Estimated by a model fitted to DFT

{"compound": "α-quartz SiO2", "space_group": "P3221", "system": "Zn on Si's site next to a vacancy of O", "method": "ML-predicted HSE06", "remark": "shallow levels aren't counted", "transition level above valence band (0/-1) [eV]": 4.09}
{"compound": "A-type lanthana", "system": "pair made of fluorine at the oxygen position and cadmium at the lanthanum position", "method": "ML-predicted HSE06", "remark": "shallow levels aren't counted", "transition level above valence band (0/-2) [eV]": 4.82}
{"compound": "InGaZnO4", "space_group": "P2/m", "system": "Al on Zn's site next to As on Ga's site, an ordered alloy", "method": "surrogate HSE06", "binding energy (positive if they attract) (Al_Zn(+1) + As_Ga(0) → Al_Zn–As_Ga(+1)) [eV]": 0.08}
{"compound": "TaN", "space_group": "P-6m2", "system": "Al migration by the vacancy mechanism, WC-type, on N's site, paired with a vacancy of N", "method": "ML-predicted r2SCAN", "migration barrier [eV]": 5.23}
{"compound": "4H-silicon carbide", "system": "migration of the Bi_C–V_C pair, doubly positive", "method": "ML-r2SCAN", "migration barrier [eV]": 6.41}
{"compound": "β-Si3N4", "space_group": "P63/m", "system": "Na on Si's site next to Ti on Si's site", "method": "surrogate HSE06", "binding energy (positive if they attract) (Na_Si(+1) + Ti_Si(0) → Na_Si–Ti_Si(+1)) [eV]": 0.56}
{"compound": "monoclinic gallium(III) oxide", "system": "pair made of germanium at the gallium position and carbon at the gallium position", "method": "ML-estimated HSE06", "remark": "shallow levels aren't counted", "transition level above valence band (+2/0) [eV]": 3.93}
{"compound": "monoclinic hafnia", "system": "interstitial carbon diffusion, doubly positive", "method": "surrogate r2SCAN", "migration barrier [eV]": 1.31}
{"compound": "wurtzite aluminum nitride", "space_group": "P6_3mc", "system": "pair made of chromium at an interstitial site and magnesium at the aluminum position", "method": "surrogate HSE06", "binding energy (positive if they attract) (between neutral defects) [eV]": 4.18}
{"compound": "c-indium(III) oxide", "system": "pair made of sodium at an interstitial site and carbon at the oxygen position", "method": "surrogate HSE06", "binding energy (positive if they attract) (C_O(+6) + Na_i(+1) → C_O–Na_i(+7)) [eV]": -1.76}
{"compound": "zincblende zinc telluride", "system": "interstitial hafnium diffusion, singly positive", "method": "surrogate HSE06", "migration barrier [eV]": 1.75}
{"compound": "zincblende boron arsenide", "system": "pair made of nitrogen at the arsenic position and an arsenic-on-boron antisite", "method": "ML-predicted HSE06", "remark": "shallow levels aren't counted", "transition level above valence band (0/-1) [eV]": 1.61}
{"compound": "zircon-type ZrSiO4", "system": "interstitial iodine diffusion, triply positive", "method": "ML-predicted r2SCAN", "migration barrier [eV]": 1.29}
{"compound": "fluorite-type cobalt disilicide", "system": "migration of the Cl_Si–V_Si pair", "method": "ML-estimated r2SCAN", "migration barrier [eV]": 1.98}
{"compound": "zincblende Si0.5Ge0.5", "system": "pair made of zinc at the germanium position and arsenic at the silicon position, ordered alloy", "method": "surrogate HSE06", "binding energy (positive if they attract) (between neutral defects) [eV]": 2.12}
{"compound": "fluorite calcium fluoride", "system": "pair made of chlorine at an interstitial site and chlorine at the fluorine position", "method": "ML-estimated HSE06", "binding energy (positive if they attract) (between neutral defects) [eV]": 0.61}